Calculated results with some random noise added

- 4H-SiC, beryllium at a silicon site paired with chlorine at a carbon site: approximate HSE06 binding energy of the complex formed via Be_Si(-2) + Cl_C(+2) → Be_Si–Cl_C(0) 3.38 eV
- monoclinic ZrO2, 1NN complex of Nb substituting for Zr with substitutional Ga on the Zr site: approximate HSE06 +1/0 level relative to the VBM 0.81 eV
- α-quartz SiO2, boron at a silicon site next to carbon substituting for oxygen: approximate HSE06 transition level above valence band (0/-1) 5.24 eV
- rutile GeO2, missing O atom: approximate HSE06 +2/0 level, VBM-referenced 2.34 eV
- zinc-blende GaAs, 1NN complex of Ga substituting for As with N occupying one As site: approximate HSE06 +1/0 thermodynamic level (from VBM) 0.08 eV
- Al2O3 (space group R-3c), -3 state of In_Al bound to a nearest-neighbour Al vacancy, corundum: approximate HSE06 migration barrier (in all three dimensions) 2.41 eV
- m-HfO2, interstitial Li atom immediately neighbouring Al at a site normally held by Hf: approximate HSE06 +1/0 charge-state transition energy above the VBM 0.78 eV
- wurtzite GaN, one Mg atom in place of a host Ga atom immediately neighbouring Sn occupying one Ga site: approximate HSE06 binding energy (positive if they attract) (Mg_Ga(-1) + Sn_Ga(+1) → Mg_Ga–Sn_Ga(0)) 0.97 eV
- bixbyite In2O3 (space group Ia-3), N replacing an O atom paired with a Zn_In substitution: approximate HSE06 binding energy with the Fermi level at the conduction band's bottom -0.54 eV
- zinc-blende InP, magnesium at an indium site paired with a P_In substitution: approximate HSE06 thermodynamic charge transition level (0/-1) from the valence band 1.12 eV
- hexagonal BN, nearest-neighbor pair of B on the N site and B replacing a N atom: approximate HSE06 0/-1 charge-state transition energy above the VBM 3.56 eV
- A-La2O3, O vacancy paired with interstitial H: approximate HSE06 binding energy associated with v_O(+2) + H_i(+1) → v_O–H_i(+3) -0.5 eV
- c-Si, Au_Si-In_Si complex: approximate HSE06 binding energy evaluated at mid-gap 0.9 eV
- zinc-blende ZnS, Ni on Zn moving with a neighbouring V_Zn, q = -2, unpaired electrons: 2: approximate r2SCAN migration energy (in all three dimensions) 1.47 eV
- wurtzite AlN (space group P63mc), Ga at a site normally held by Al immediately neighbouring the Ga_Al substitutional defect: approximate HSE06 binding energy for E_F pinned at the conduction band's bottom 0.17 eV
- β-Ga2O3 (space group C2/m), V_O defect as a nearest neighbour of a single F atom replacing O: approximate HSE06 location of ε(+3/+1) above the valence band edge 2.5 eV
- cubic Y2O3 (space group Ia-3), first-neighbour pair formed by a vacant Y site and the Al-on-Y substitution: approximate HSE06 (remark: the host may rearrange around Al_Y–v_Y(0)) energy gain upon Al_Y(0) + v_Y(0) → Al_Y–v_Y(0) 0.8 eV
- ZnO, diffusing P interstitials in charge state +5, wurtzite: approximate HSE06 (remark: r2SCAN's barrier changed by +0.45 eV from the smaller supercell to the larger, so it may not be converged in the cell's size; In r2SCAN another form that isn't compact lies up to 0.2 eV below the one that the barrier counts from) diffusion barrier (in all three dimensions) 2.95 eV
- zinc-blende AlAs (space group F-43m), single Te atom replacing As and one Te atom in place of a host As atom on neighbouring sites: approximate HSE06 (remark: the host may rearrange around Te_As–Te_As(0)) +2/0 level relative to the VBM 2.52 eV
- MoS2 (space group P63/mmc), Zr migration by the interstitial mechanism, bulk 2H, charge 0: approximate r2SCAN (remark: In r2SCAN a form with the displaced host atom further from the guest, or the host further rearranged, lies up to 0.3 eV below the lowest compact form) kinetic barrier to long-range diffusion (within the (0 0 1) plane) 1.5 eV
- hafnon (HfSiO4), nearest-neighbor pair of N on the O site and B at a Si site: approximate HSE06 (remark: B_Si–N_O(+1) has rearranged away from the named sites) binding energy of the pair in charge state +1 2.72 eV
- sinoite (Si2N2O), O_N substitution next to a vacancy on the Si site: approximate HSE06 (remark: O_N–v_Si can rearrange into a lower defect; the host may rearrange around v_Si(-2); v_Si can rearrange into a lower defect) binding energy at E_F = mid-gap 3.88 eV
- C (space group Fd-3m), substitutional Ge on the C sublattice paired with a vacancy on the C site: approximate HSE06 binding energy (positive if they attract) (Ge_C(0) + v_C(-2) → Ge_C–v_C(-2)) 7.73 eV
- LiTaO3 (space group R3c), interstitial Zn diffusion, rhombohedral, charge +2: approximate r2SCAN long-range migration barrier (within the (0 0 1) plane) 1.74 eV
- β-Si3N4, Ge-on-Si substitution adjacent to Mg occupying one Si site: approximate HSE06 (remark: Ge_Si–Mg_Si(-2) is lower with its parts further apart) complex binding energy, Ge_Si(0) + Mg_Si(-2) → Ge_Si–Mg_Si(-2) -0.15 eV
- Ge, Ga on the Ge site paired with a Ge vacancy carrying total charge -2, diamond-cubic, unpaired electrons: 1: approximate r2SCAN (remark: The final single points moved r2SCAN's barrier by -0.14 eV, so it depends on the k-points, or on which electronic state a run finds; At the lowest form or the saddle a carrier is only weakly bound, and spreads over much of the supercell; The program warned of excitonic_instability at the lowest form or on the highest hop, so an electronic state may not be the lowest) migration barrier (in all three dimensions) 0.6 eV
- rutile TiO2, Mg_Ti substitutional defect in the first coordination shell of one Ga atom in place of a host Ti atom: approximate HSE06 (remark: sensitive to the host's soft mode; Ga_Ti–Mg_Ti(0) may not be converged) binding energy of the neutral pair 0.23 eV